Approximate values: calculated results with some random noise added.

The work of adhesion W_ad for rigid separation that approximate r²SCAN assigns to crystalline W3AlN4 on amorphous Al2O3 with 7 O/nm² between them (remark: a learned potential made the glass) is 3.1 J/m^2.
The predicted E_rel (Si site, Si0.75Ge0.25 interior, main interface site = 0) for Pb in place of Ge or Si at the interface of Si on Si0.75Ge0.25(001) (1.66×10¹⁴ per cm²) (remark: the alloy is an ordered stand-in), using approximate HSE06, is about 0.0 eV.
The metastable transition level ε(0/1-) measured from the VBM that approximate HSE06 assigns to the Si_La-Ge_La complex in A-lanthanum oxide is about 5.5 eV.
For the segregation energy from bulk Si of the Si/Si0.75Ge0.25(001) heterostructure with As replacing an interfacial Ge or Si atom (sheet concentration of 1.66×10¹⁴ atoms/cm²) (remark: the alloy is an ordered stand-in), approximate r²SCAN yields -0.04 eV.
The entry for S in place of Ge at the interface of GaAs on Ge(110) (1.46×10¹⁴ per cm²) (remark: another sort of site lies lower) records the approximate r²SCAN E(Ge site, interior of Ge) − E(main interface site) as 0.45 eV.
This section concerns the N–vacancy pair moving on the O sublattice in monoclinic zirconia (No. 14, -1 charge state), whose migration energy barrier along the [0 1 0] direction in approximate r²SCAN is 2.4 eV.
With exchange and correlation described by approximate HSE06, the complex binding energy (E_F at the VBM, positive if bound) for the Sn_Ga-Sn_Ga complex in IGZO (No. 10, long-range-ordered alloy) is about -0.9 eV.
The conduction-band edge of In0.25Ga0.75As above that of In0.5Ga0.5As0.25P0.75 that approximate HSE06 + spin-orbit coupling assigns to In0.5Ga0.5As0.25P0.75/In0.25Ga0.75As on GaAs(001) is about -0.53 eV.
Estimated segregation energy per defect for a Σ5(310) grain boundary in W with Si for its roomy atom (approximate r²SCAN): -1.1 eV.
The table lists the approximate r2SCAN+rVV10 with HSE06 band edges valence-band edge of Sr3BiN above that of Er2O2Se for an antiperovskite Sr3BiN(110)/trigonal Er2O2Se(01-11) heterostructure (remark: 4f levels left out) as 2.28 eV.
